Estimates, from a fitted model

For each compound: ML-estimated static dielectric constant ε_s; ML-estimated thermal conductivity λ [W/m·K]; ML-estimated band gap [electron volts]; ML-estimated characteristic Debye temperature [K]
Ca3MgMnO6: 12.9 2.77 2.62 592
Au3HoLi6O9: 10.6 2.32 2.35 343
CuO6SnTe: 11.8 8.8 2.57 470
Si0.52Ge0.48: 12.9 103 1.03 472
Sr2.8Ca1.2GdB3O10: 11.1 1.62 6.01 445
YRu0.2Ti0.8TaO6: 29.4 2.13 2.25 468
CrF6Ga: 5.8 4.49 4.38 458
CaGe2(SmO4)2: 13.1 2.16 5.10 409
Mg2O8Ru3: 14.0 6.6 0.48 487
O9SrTeW2: 19.4 1.34 3.77 291
ZnHSbO4: 11.5 4.49 3.64 462
Nb2Ni5O15Ta2: 17.7 2.88 2.74 484
H6InO6Rb3: 7.7 1.32 4.46 268
Gd2O10Rb2Ti3: 54 1.67 3.43 442
AgSeErO4: 10.4 1.13 3.54 259
IrO3Pr: 14.9 4.99 1.36 368
Ho2S0.98Se0.02O2: 13.2 6.9 4.50 390
Pb0.87Sn0.13Te: 437 1.57 0.18 174
ZnSe0.94Te0.06O3: 9.9 1.49 4.55 336
Sr4ErB3O10: 10.5 1.56 5.97 409
BaI5K3: 6.1 0.77 5.28 124
Cu6ILiO7: 11.1 1.97 1.36 329
KI0.96Cl0.04: 4.99 2.02 6.05 131
PbICl (Pnma): 34.2 0.485 3.16 122